A fitted model's guesses for real and hypothetical materials (not calculations):

crystal	symmetry	functional	elastic constant (C66) [GPa]
NiMoO$_4$ (nickel(II) molybdate)	P2$_1$/c	ML-r2SCAN+U	40.1